ML-r2SCAN meta-GGA predicts that ordered In₀.₅Ga₀.₅AlO₃ in No. 33 has a B<sub>0</sub> of 177 GPa. ML-r2SCAN meta-GGA predicts that the (210) surface of Y11PdW12O48 in Pm has a γ<sub>surf</sub> of 1.1 J/m2. ML-r2SCAN meta-GGA predicts that MgTa<sub>2</sub>Pt<sub>9</sub> in P4/mmm has an estimated VBM–CBM gap of 0.0 eV. ML-r2SCAN+rVV10 gives amorphous gallium aluminum zinc oxide (Ga<sub>0.9</sub>Al<sub>0.07</sub>Zn<sub>0.03</sub>O<sub>1.485</sub>) (remark: a learned potential made the glass) an energy of formation ΔE<sub>f</sub> of -2.1 eV/atom. ML-r2SCAN+rVV10 predicts that amorphous Mg52Ga25Zr23 oxide (remark: a learned potential made the glass) has an elastic modulus of 125 GPa. ML-r2SCAN meta-GGA gives BaAu4Al in C2/m a formation energy of -0.5 eV/atom. ML-r2SCAN+rVV10 gives 1L PtSe<sub>2</sub> contacted by VN(100) an unrelaxed work of separation W<sub>sep</sub> of 0.8 J/m2. ML-r2SCAN meta-GGA gives V_{S}⁰ in Tl₂LaCeS₄ in #10 (S-rich limit) a ΔE<sub>f</sub> of 4.2 eV. ML-r2SCAN meta-GGA predicts that BaSr<sub>3</sub>Zn in C2/m has a shear modulus of 8 GPa. ML-HSE06 hybrid DFT gives SrI<sub>2</sub>·2H<sub>2</sub>O in C2/c an estimated VBM–CBM gap of 4.8 eV. ML-r2SCAN+rVV10 with HSE06 band edges gives ScAl<sub>3</sub>(110) [Pm-3m] deposited on C(111) [Fd-3m], fit 2 (remark: this method failed a lab check) a Schottky barrier Φ<sub>n</sub> of 4.1 eV. ML-HSE06 hybrid DFT predicts that Nd2Mg2Al2CoO10 in P-1 (remark: 4f levels left out) has an estimated VBM–CBM gap of 2.9 eV. ML-r2SCAN+rVV10 gives BaCa3Te4Se8 in Pm (remark: without LO-TO splitting) a highest optical phonon frequency at Γ of 235 cm-1. ML-r2SCAN meta-GGA predicts that the (10-1) surface of Sc3ThZrCN4 in P21/m has a γ<sub>surf</sub> of 1.0 J/m2. ML-r2SCANh predicts that RbBaRhH6 in F-43m has a formation energy of -0.6 eV/atom. ML-r2SCAN meta-GGA predicts that SrB2O4 in Fd-3m has an isotope-pure κ<sub>ph</sub> at T = 300 K, averaged over directions (BTE, r2SCAN) of 4 W/(m·K). ML-r2SCAN on a learned potential's paths gives Si migration by the vacancy mechanism in Sr4GeSiB4O14 in P1 (charge: 1, path: the easiest) an E<sub>m</sub> of 2.5 eV. ML-r2SCAN+rVV10 gives two-layer SbAsO<sub>4</sub> (remark: this method failed a lab check) an interlayer separation energy of 0.44 J/m2. ML-r2SCAN meta-GGA predicts that W<sub>3</sub>Rh/ZrO<sub>2</sub> (remark: a learned potential made the glass) has an unrelaxed work of separation of 2.9 J/m2. ML-r2SCAN+rVV10 with HSE06 band edges gives MgSe(100) [Fm-3m]/MgF<sub>2</sub>(110) [P4<sub>2</sub>/mnm] a valence-band edge of MgSe above that of MgF<sub>2</sub> of 5.7 eV. ML-r2SCAN+D3 gives amorphous Se-Te-Si (32 at.% Te and 19 at.% Si, balance Se) (remark: a learned potential made the glass) an estimated gap without tail states of 1.5 eV. ML-r2SCAN meta-GGA gives CaGa<sub>2</sub> in P6/mmm an unscreened plasma frequency ω<sub>p</sub> from the r²SCAN functional of 4.7 eV. ML-DD-r2SCANH predicts that SrTa<sub>4</sub>S<sub>8</sub> in C2/m has an estimated VBM–CBM gap of 0.6 eV. ML-r2SCAN meta-GGA predicts that Hf<sub>2</sub>MnZn in P4/mmm has a plasma energy ħω_p of 3.8 eV. ML-r2SCAN meta-GGA predicts that the (001) surface of MgTi4O5 in I4/m has an E<sub>ads</sub>(O) from r2SCAN of -1.9 eV. ML-r2SCAN+rVV10 gives ZnO(10-10) [P6<sub>3</sub>mc] with a PrOI(001) [P4/nmm] overlayer (remark: this method failed a lab check) a work of interfacial separation of 0.4 J/m2. ML-r2SCAN meta-GGA gives Ga6NiAu in P4/mmm a shear modulus of 22 GPa. ML-r2SCAN meta-GGA gives Cs<sub>2</sub>Mg<sub>3</sub>F<sub>8</sub> in C2/m an effective mass of a hole (m*<sub>h</sub>) of 11 m_0. ML-r2SCAN+rVV10 predicts that Sr<sub>2</sub>SnSbAs<sub>5</sub> in P2<sub>1</sub>/m has a shear modulus of 23 GPa. ML-r2SCAN meta-GGA predicts that Lu8Zr7N6 in P-31m has a B<sub>0</sub> of 111 GPa. ML-r2SCAN meta-GGA gives Ba<sub>4</sub>LaAl<sub>6</sub>Ga<sub>4</sub>Pd<sub>3</sub> in P3m1 a shear modulus of 26 GPa. ML-HSE06 hybrid DFT gives CoRuF<sub>5</sub> in C2/c an estimated VBM–CBM gap of 2.4 eV.